Surrogate-model predictions

Pm-3n V3Ge(110) on P63/mcm Hf5Si3(10-10) / ML-r2SCAN+rVV10 / ideal work of separation (W_sep) 4.65 J/m^2
Pd7Se4 (100) on a BeAl2O4 (101) substrate / ML-r2SCAN+rVV10 (remark: this method failed a lab check: work of separation) / ideal work of separation (W_sep) 1.04 J/m^2
R-3m CuInO2(01-12) on F-43m ScAuSn(110) / ML-r2SCAN+rVV10 / ideal work of separation (W_sep) 1.51 J/m^2
Pd3Sn (100) on a GaP (110) substrate / ML-r2SCAN+rVV10 (remark: this method failed a lab check: work of separation) / ideal work of separation (W_sep) 2.49 J/m^2
Pt2Si (101) on a MnIr (110) substrate / ML-r2SCAN+rVV10 / ideal work of separation (W_sep) 3.71 J/m^2
PtSi (011) on a Mo (110) substrate / ML-r2SCAN+rVV10 / ideal work of separation (W_sep) 3.8 J/m^2
CrB (010) on a BP (110) substrate / ML-r2SCAN+rVV10 (remark: this method failed a lab check: work of separation) / ideal work of separation (W_sep) 3.19 J/m^2
Cu (100) on a PdAs2 (110) substrate / ML-r2SCAN+rVV10 / ideal work of separation (W_sep) 2.1 J/m^2
Im-3m Ta(100) on P4/mmm MnPt(110) / ML-r2SCAN+rVV10 / ideal work of separation (W_sep) 4.16 J/m^2
V3Sb (100) on a rhombohedral Al2O3 (01-12) substrate / ML-r2SCAN+rVV10 (remark: this method failed a lab check: work of separation) / ideal work of separation (W_sep) 2.12 J/m^2
MgTe2 (100) on a SrIn2O4 (001) substrate / ML-r2SCAN+rVV10 / ideal work of separation (W_sep) 0.96 J/m^2
AuSn (10-10) on a GaAs (100) substrate / ML-r2SCAN+rVV10 (remark: this method failed a lab check: work of separation) / ideal work of separation (W_sep) 1.34 J/m^2
PtSi (011) on a NaErS2 (0001) substrate / ML-r2SCAN+rVV10 (remark: this method failed a lab check: work of separation) / ideal work of separation (W_sep) 0.62 J/m^2
P4132 Nb3Al2C(110) on Pm-3m Pd3Sn(110) / ML-r2SCAN+rVV10 / ideal work of separation (W_sep) 4.33 J/m^2
VRh3 (110) on a CuGaS2 (103) substrate / ML-r2SCAN+rVV10 (remark: this method failed a lab check: work of separation) / ideal work of separation (W_sep) 2.85 J/m^2
Pnma ZrPtGe(100) on P-6m2 MoP(0001) / ML-r2SCAN+rVV10 / ideal work of separation (W_sep) 4.12 J/m^2
P6/mmm NbB2(10-11) on F-43m ZnS(110) / ML-r2SCAN+rVV10 (remark: this method failed a lab check: work of separation) / ideal work of separation (W_sep) 0.93 J/m^2
YScO3 (100) on a rhombohedral MoS2 (0001) substrate / ML-r2SCAN+rVV10 / ideal work of separation (W_sep) 0.45 J/m^2
Ca (110) on an Ag (110) substrate / ML-r2SCAN+rVV10 / ideal work of separation (W_sep) 1.94 J/m^2
rutile-type SiO2 (110) covered by Al (001) / ML-r2SCAN+rVV10 (remark: this method failed a lab check: a work of adhesion's change between two substrates) / separation work 0.95 J/m^2
BiOCl (001) on a ScPtSb (100) substrate / ML-r2SCAN+rVV10 / ideal work of separation (W_sep) 0.56 J/m^2
Pnma LaBO3(011) on Pnma Mg2SiO4(100) / ML-r2SCAN+rVV10 / ideal work of separation (W_sep) 2.01 J/m^2
WN (0001) on a Pm (0001) substrate / ML-r2SCAN+rVV10 / ideal work of separation (W_sep) 4.54 J/m^2
Pnma TiB(101) on Fm-3m TbTe(100) / ML-r2SCAN+rVV10 / ideal work of separation (W_sep) 2.09 J/m^2
Pm-3n W(111) on Fm-3m DyH2(111) / ML-r2SCAN+rVV10 / ideal work of separation (W_sep) 3.2 J/m^2
PaOBr3 (10-1) on a LiF (100) substrate / ML-r2SCAN+rVV10 / ideal work of separation (W_sep) 0.15 J/m^2
Pt2Si (100) on a Ca2V2O7 (001) substrate / ML-r2SCAN+rVV10 (remark: this method failed a lab check: work of separation) / ideal work of separation (W_sep) 0.86 J/m^2
B-terminated YB2 (0001) covered by La (001) / ML-r2SCAN+rVV10 (remark: this method has passed no lab check, and failed one on pairs that react) / separation work 4.46 J/m^2
Ru (10-10) on a ZnSnAs2 (110) substrate / ML-r2SCAN+rVV10 (remark: this method failed a lab check: work of separation) / ideal work of separation (W_sep) 2.81 J/m^2
Pnma PdSi(101) on C2/m Ni3Sn4(100) / ML-r2SCAN+rVV10 / ideal work of separation (W_sep) 2.85 J/m^2
I4/m Nb5Se4(100) on Pm-3m YZn(100) / ML-r2SCAN+rVV10 / ideal work of separation (W_sep) 1.78 J/m^2
P42/mnm MoO2(101) on P63mc MoN(11-20) / ML-r2SCAN+rVV10 / ideal work of separation (W_sep) 3.69 J/m^2